Estimated by a model fitted to DFT

Formula, Symmetry, Case, Method, Remark, Result
bixbyite In2O3, -, Mo–Na defect pair (MoIn–NaIn), ML-estimated HSE06, shallow levels aren't counted, transition level above valence band (+2/+1) 0.15 eV
molybdenite (MoS2), "P6_3/mmc, no. 194", B–Co defect pair (B_Mo–Co_i), ML-estimated HSE06, shallow levels aren't counted, transition level above valence band (-1/-2) 0.74 eV
4H-SiC, -, Ge–W defect pair (GeSi–WSi), surrogate HSE06, shallow levels aren't counted, transition level above valence band (0/-1) 2.97 eV
α-Al2O3, -, F–Li defect pair (FO–LiAl), ML-HSE06, shallow levels aren't counted, transition level above valence band (+2/+1) 0.31 eV
A-La2O3, -, Cl–F defect pair (ClO–FO), estimated HSE06, shallow levels aren't counted, transition level above valence band (+4/+2) 0.37 eV
monoclinic HfO2, "P2_1/c, no. 14", F–Na defect pair (F_O–Na_i), ML-predicted HSE06, shallow levels aren't counted, transition level above valence band (0/-1) 5.6 eV
m-ZrO2, -, Fe–Ga defect pair (FeZr–GaO), ML-HSE06, shallow levels aren't counted, transition level above valence band (-3/-4) 4.72 eV
2H-WS2, "P6_3/mmc, no. 194", Al–C defect pair (AlW–CS), ML-HSE06, shallow levels aren't counted, transition level above valence band (-1/-2) 0.83 eV